# ML estimates for possibly hypothetical materials (not first-principles results)

ML-r2SCAN meta-GGA predicts that Ta3MnIr4 in Pmmm has a reflectivity at the bottom of the spectral dip of 50 %.
ML-r²SCAN+rVV10 gives ordered InSb0.75P0.25 in Pmm2 a reflectivity at the bottom of the spectral dip of 38 %.
ML-r2SCAN meta-GGA gives Zr5Ir6In in Immm a reflectivity at the bottom of the spectral dip of 47 %.
ML-r2SCAN meta-GGA gives SrLaSc2P2 in P63/mmc a reflectivity at the bottom of the spectral dip of 27 %.
ML-r2SCAN meta-GGA gives ordered Mg0.8Zn0.2Cu in P4/mmm a reflectivity at the bottom of the spectral dip of 67 %.
ML-r2SCAN meta-GGA gives CaPdZnAl in R3m a reflectivity at the bottom of the spectral dip of 34 %.
ML-r2SCAN meta-GGA gives Zr2RuCu in Fm-3m a reflectivity at the bottom of the spectral dip of 42 %.
ML-r2SCAN meta-GGA predicts that BaMgAg2Al in I4mm has a reflectivity at the bottom of the spectral dip of 57 %.
ML-r²SCAN+rVV10 predicts that Zr6SbTe2P in P4222 has a reflectivity at the bottom of the spectral dip of 40 %.
ML-r2SCAN meta-GGA predicts that Nb2In2Ir in Immm has a reflectivity at the bottom of the spectral dip of 49 %.
ML-r2SCAN meta-GGA gives MgZrIr4Ag2 in P4/mmm a reflectivity at the bottom of the spectral dip of 48 %.
ML-r2SCAN meta-GGA gives Ce3Nb6In2S14 in P-4m2 a reflectivity at the bottom of the spectral dip of 32 %.